formula; space group; functional; static permittivity
V8CuAg7N8O40; C2/c; ML-r²SCAN+U and HSE06; 10.2
LaBiSeS2; P1; ML-r²SCAN and r²SCAN+rVV10; 35.9
SrSiF6 (strontium fluorosilicate); P-1; ML-r²SCAN and HSE06; 7.8
BiBr3; R-3; ML-r²SCAN+D4; 11.6
SrCdMgZr2O7; P2_1; ML-DFT-r2SCAN; 30.0
SnSbO2Br; P2_1/m; ML-HSE06+D3; 23.3
CuTa2O6 (copper(II) tantalate); P1; ML-DFT-r2SCAN; 36.4
CsKHfS3; C2/c; ML-r²SCAN and r²SCAN+rVV10; 9.0
LiInIr4O8; F-43m; ML-DFT-r2SCAN; 11.4
CaHgO2; P4_22_12; ML-DFT-r2SCAN; 8.8
Hg2TiO4; Fddd; ML-r²SCAN+U, with HSE06's ε∞; 11.6
K2NaF3; Fm-3m; ML-r²SCAN0; 5.42